Machine-learning estimates

Within ML-r2SCAN, amorphous Fe–La–N (87 at.% Fe, 6 at.% La and 7 at.% N) (remark: a learned potential made the glass; the modulus is about 15% above a fully relaxed glass's) is found to have a Young's modulus (Y) of 117 GPa.

amorphous Ca67N33 was studied in ML-r2SCAN (remark: a learned potential made the glass; the modulus is about 15% above a fully relaxed glass's), where its Young's modulus (Y) equals 35.7 GPa.

Within ML-r²SCAN+rVV10, amorphous germanium hafnium silicon oxide (Hf/(Ge+Hf+Si) = 0.23, Si/(Ge+Hf+Si) = 0.11) (remark: a learned potential made the glass) is found to have a Young's modulus (Y) of 63 GPa.

Within ML-r²SCAN+rVV10, amorphous B–P (43 at.% B and 57 at.% P, 2.346 g/cc) (remark: a learned potential made the glass) is found to have a Young's modulus (Y) of 141 GPa.